Surrogate-model predictions

ScGe(001) [Cmcm] with a PtTe(0001) [R-3m] overlayer was studied in estimated r2SCAN+rVV10, where its work of separation W_sep equals 1.1 J m-2.